Output of a DFT surrogate for materials that may not exist:

crystal & symmetry & system & method & activation barrier for hopping [eV] \\
\hline
La$_{5}$In$_{8}$ & I$\bar{4}$3m & In diffusion via vacancies, path: the easiest & ML-r2SCAN on a learned potential's paths & 0.59 \\